Crystal  Symmetry  Method  Remark  Result
lithium (110) in contact with vanadium carbide (110)  -  ML-r²SCAN+rVV10  this method failed a lab check  ideal work of separation 2.90 J/m2
SmCrO3  Pnma  ML-r²SCAN+U and HSE06  -  static dielectric constant 16.2